Rough figures, taken from calculations and perturbed at random

formula  symmetry  case  method  remark  result
HfZrO4  Pc  Al on Hf's site next to C on O's site, an ordered alloy  approximate DFT-HSE06  the host may rearrange around C_O(+4)  binding energy (positive if they attract) (Al_Hf(-1) + C_O(+4) → Al_Hf–C_O(+3)) 2.65 eV
Si  Fd-3m  N migration by the interstitial mechanism, diamond-cubic, charge -1  approximate DFT-HSE06  -  migration barrier (in all three dimensions) 0.47 eV